Formula	Space group	Case	Theory	Remark	Result
InAsS	P2_1/m	(102) surface	ML-r²SCAN	-	γ_surf 0.31 J/m²
amorphous Fe81Ta19 oxide	-	-	ML-r2SCAN+rVV10	a learned potential made the glass	per-atom formation energy -2.31 eV per atom
non-crystalline Ta2O5–ZrO2–MgO (57.5 mol% Ta2O5, 22 mol% ZrO2, 20.5 mol% MgO)	-	-	ML-r2SCAN with HSE06's shift	a learned potential made the glass; this method failed a lab check	estimated optical band gap (Tauc) 4.74 eV
non-crystalline Al2O3–SiO2–Y2O3–Sc2O3 (69.4 mol% Al2O3, 19.8 mol% SiO2, 8.1 mol% Y2O3, 2.7 mol% Sc2O3)	-	-	an ML model of a learned potential	-	density ρ 3.13 g/cm³